Machine-learning estimates, not calculations

CuPd(110) in contact with Bi$_{2}$O$_{3}$(010) (bismite structure) by estimated r2SCAN+rVV10 (remark: this method failed a lab check: a work of adhesion's change between two substrates) => separation work 0.91 J m⁻²
MgAu(111)/Sc$_{2}$Se$_{3}$(001) junction by estimated r2SCAN+rVV10 (remark: this method failed a lab check: work of separation) => ideal work of separation (W$_{sep}$) 0.91 J m⁻²
AcH$_{2}$(111)/Sb$_{2}$Te$_{2}$Se(0001) junction by estimated r2SCAN+rVV10 (remark: this method failed a lab check: work of separation) => ideal work of separation (W$_{sep}$) 1.12 J m⁻²
K$_{2}$PtS$_{2}$(001)/wurtzite CuI(10-10) junction by estimated r2SCAN+rVV10 => ideal work of separation (W$_{sep}$) 0.37 J m⁻²
P4/nmm AgLaOS(001) on P-4m2 AlInAs2(112) [zincblende (110)] by estimated r2SCAN+rVV10 => ideal work of separation (W$_{sep}$) 0.97 J m⁻²
Ti$_{3}$Se$_{4}$(10-10)/Ar(111) junction by estimated r2SCAN+rVV10 (remark: this method failed a lab check: work of separation) => ideal work of separation (W$_{sep}$) 0.17 J m⁻²
TaAs(001)/Gd$_{2}$Ti$_{2}$O$_{7}$(110) junction by estimated r2SCAN+rVV10 (remark: this method failed a lab check: work of separation) => ideal work of separation (W$_{sep}$) 1.3 J m⁻²
cubic TaN(100)/SrSi$_{6}$N$_{8}$(100) junction by estimated r2SCAN+rVV10 (remark: this method failed a lab check: work of separation) => ideal work of separation (W$_{sep}$) 2.42 J m⁻²
NbRh$_{3}$(100)/ScNbO$_{4}$(110) junction by estimated r2SCAN+rVV10 (remark: this method failed a lab check: work of separation) => ideal work of separation (W$_{sep}$) 1.94 J m⁻²
NdSb(100)/LaRh(010) junction by estimated r2SCAN+rVV10 => ideal work of separation (W$_{sep}$) 1.12 J m⁻²
SrAg$_{5}$(0001)/Pd$_{3}$Sn(111) junction by estimated r2SCAN+rVV10 => ideal work of separation (W$_{sep}$) 2.4 J m⁻²
Pnma IrSi(101) on P-6m2 WC(11-20) by estimated r2SCAN+rVV10 => ideal work of separation (W$_{sep}$) 3.92 J m⁻²
R-3m KSmS2(10-14) on Fm-3m CsF(100) by estimated r2SCAN+rVV10 => ideal work of separation (W$_{sep}$) 0.59 J m⁻²
YGe$_{3}$(010)/ZnGa$_{2}$Se$_{4}$(100) junction by estimated r2SCAN+rVV10 (remark: this method failed a lab check: work of separation) => ideal work of separation (W$_{sep}$) 1.64 J m⁻²
NiSb(10-11)/Cu$_{3}$Au(100) junction by estimated r2SCAN+rVV10 => ideal work of separation (W$_{sep}$) 2.81 J m⁻²
PtTe$_{2}$(0001)/Ru(0001) junction by estimated r2SCAN+rVV10 => ideal work of separation (W$_{sep}$) 2.1 J m⁻²
Na(110) on V2C(111) (ζ-Fe2N structure) by estimated r2SCAN+rVV10 (remark: this method has passed no lab check, and failed one on pairs that react) => separation work 1.23 J m⁻²
Ni$_{3}$S$_{2}$(10-11)/Bi$_{2}$In$_{4}$S$_{9}$(100) junction by estimated r2SCAN+rVV10 (remark: this method failed a lab check: work of separation) => ideal work of separation (W$_{sep}$) 0.6 J m⁻²
Ag$_{3}$AsS$_{4}$(010)/BaSi$_{2}$O$_{5}$(100) junction by estimated r2SCAN+rVV10 => ideal work of separation (W$_{sep}$) 0.28 J m⁻²
Cmmm Nb5B6(010) on I4/mmm In(110) by estimated r2SCAN+rVV10 => ideal work of separation (W$_{sep}$) 3.18 J m⁻²
YbIn(111)/fcc Co(111) junction by estimated r2SCAN+rVV10 => ideal work of separation (W$_{sep}$) 2.76 J m⁻²
Ni$_{3}$Si(111)/Cu(110) junction by estimated r2SCAN+rVV10 => ideal work of separation (W$_{sep}$) 3.31 J m⁻²
NiGe(001)/Ti$_{9}$Se$_{2}$(100) junction by estimated r2SCAN+rVV10 => ideal work of separation (W$_{sep}$) 4.09 J m⁻²
Pm-3m CoGa(110) on P63/mmc CaIn2P2(10-10) by estimated r2SCAN+rVV10 (remark: this method failed a lab check: work of separation) => ideal work of separation (W$_{sep}$) 1 J m⁻²